Neural-network predictions for known or invented materials (not calculations):

With ML-DFT (r2SCAN), we obtain for orthorhombic Pt2 Si2 Y3 (Cmcm) an imaginary part of the interband dielectric function at 5 eV of 9. With ML-DFT (r2SCAN), we obtain for triclinic Ba7 Ce6 O2 Zn1 (P-1) an imaginary part of the interband dielectric function at 5 eV of 3.0. Calculations on cubic In4 Zn1 (Im-3m) with ML-DFT (r2SCAN) yield an imaginary part of the interband dielectric function at 5 eV of 0.9. With ML-DFT (r2SCAN), we obtain for rhombohedral Rh6 Sn1 Y3 Zn2 (R-3m) an imaginary part of the interband dielectric function at 5 eV of 7.1.